At the ML-r2SCAN+rVV10 level, a Sc₂Te₃(001) [Fddd]/GaAs(100) [F4̄3m] junction, lattice match 2 (remark: this method failed a lab check) shows a work of separation of 1.0 J/m².
According to ML-r2SCAN+rVV10 with HSE06 band edges, a nitrogen atom occupying an antimony lattice site (NSb) in Sb₂Te₂S (space group R3̄m) (growth conditions most conducive to defect formation) (remark: further charges may be stable) has a formation energy with Fermi level in mid gap of 2.7 eV.
At the ML-r2SCAN with HSE06 band edges level, an aluminum vacancy (VAl) in Ca₄AlNbO₈ (space group P2₁/c) (growth conditions most conducive to defect formation) (remark: further charges may be stable) shows a formation energy with Fermi level in mid gap of 2.2 eV.
At the ML-r2SCAN+rVV10 with HSE06 band edges level, Ta₃N₅(001) [Cmcm] on AlInP₂(100) [P4̄m2] [zincblende (110)] shows a valence offset (film less substrate) of -1.0 eV.
According to ML-HSE, MnNb₄C₂Bi₄ (space group P2/m) has an estimated band gap of 0.0 eV.
At the ML-r²SCAN level, AgGa₂AsSe₂ (space group I4̄m2) shows a shear modulus of 24 GPa.
According to ML-r²SCAN, La₄InS₃ (space group Pm3̄m) has a phonon-limited resistivity at 300 K of 32 μΩ cm.
At the ML-r²SCAN level, crystalline W3TiC4 on amorphous ZrO2 (remark: a learned potential made the glass) shows a unrelaxed work of separation of 1.7 J/m².
At the ML-r2SCAN+rVV10 with HSE06 band edges level, Ru(0001)/LiYF₄(112) shows an electron barrier of 4.2 eV.
At the ML-r²SCAN level, SiO₂ with a SbCr overlayer (remark: a learned potential made the glass) shows a unrelaxed work of separation of 0.0 J/m².
At the ML-r2SCAN+rVV10 level, Sc3TiTl4C2 (space group P-3m1) shows a bulk modulus of 87 GPa.
According to ML-r²SCAN, NaGeNbO₅ (space group P6̄2m) has a mean linear thermal expansion at 300 K of 9 ppm/K.
According to ML-HSE, a beryllium atom occupying a boron lattice site (BeB) in KCa₄(BO₃)₃ (space group Ama2) (remark: further charges may be stable) has a transition level above valence band (0/-1) of 1.0 eV.
At the ML-r²SCAN level, the ZnBe₂(PO₄)₂ (110) surface (space group P2₁/c) shows an ionization energy of 7.9 eV.
At the ML-r²SCAN level, VH26C16S2NO6 (space group P21) shows a formation energy of -0.4 eV per atom.
At the ML-r²SCAN level, Sr2Fe2Zn15 (space group R-3m) shows a plasma frequency of 2.9 eV.
According to ML-HSE, the barium nitridoborate (112) surface (space group Immm) (from the bulk band edges) has an ionization energy of 2.9 eV.
At the ML-r²SCAN level, the MoSnSe₃ (101) surface (space group Pnma) shows a surface energy of 0.2 J/m².
According to ML-r²SCAN, V3Zn4Cr15Ga2 (space group P63mc) has a plasma frequency of 1.6 eV.
At the ML-r2SCAN+rVV10 with HSE06 band edges level, Ga₂AsP(112) [P4̄m2] [zincblende (110)] on MgSc₂S₄(110) [Fd3̄m] shows a valence offset (film less substrate) of 1.7 eV.
According to ML-r²SCAN, Cs4Np3Si4O17 (space group C2/m) has an estimated band gap of 0.1 eV.
At the ML-r2SCAN+rVV10 level, CsRb₂Au₃P₂ (space group Fdd2) shows a bulk modulus of 27 GPa.
According to ML-GGA-PBEsol, the Ba₂Cu₃In₈Al₆ (022̄1) surface (space group R3̄m) has a surface energy of 0.7 J/m².
At the ML-r2SCAN+rVV10 with HSE06 band edges level, ZrSe₃(001) [P2₁/m] on Tm₂O₂S(011̄1) [P3̄m1] (remark: 4f levels left out) shows a valence offset (film less substrate) of 0.1 eV.
At the ML-r²SCAN level, HfBO₃ (space group C2/c) shows a shear modulus of 105 GPa.
According to ML-r²SCAN, Fe3Co4C4 (space group I-42m) has a shear modulus of 102 GPa.
According to ML-r²SCAN, ReSi on H-terminated diamond(001) has an interface energy of 2.3 J/m².
At the ML-r2SCAN with HSE06 band edges level, the AlGaAs₂(001)/VRh interface (remark: this method failed a lab check) shows an electron barrier of 0.9 eV.
According to ML-r²SCAN, the Ti₂Be₃Zn (101̄0) surface (space group P6₃/mmc) has a surface energy of 2.3 J/m².
At the ML-r2SCAN+rVV10 with HSE06 band edges level, AlInAs₂(100) [P4̄m2] [zincblende (110)] contacted by CuSe₂(010) [Pnnm] (remark: this method failed a lab check) shows an electron barrier of 0.8 eV.
At the ML-HSE06+SOC level, the junction between InAs₀.₁₂₅P₀.₈₇₅ and GaP on InP(001) (remark: this method failed a lab check) shows a hole barrier from the first layer into the second of -0.3 eV.
According to ML-RPBE, the Co₆MnO₈ (100) surface (space group Fm3̄m) has an adsorption energy of O by RPBE of 1.9 eV.